| compound | method | predicted band gap of Al0.1875Ga0.8125As [eV] |
|---|---|---|
| interface of Ge with AlxGa1−xAs (x = 0.1875), pseudomorphic on In0.81Al0.19As(001) | ML-HSE06 + SOC | 0.584 |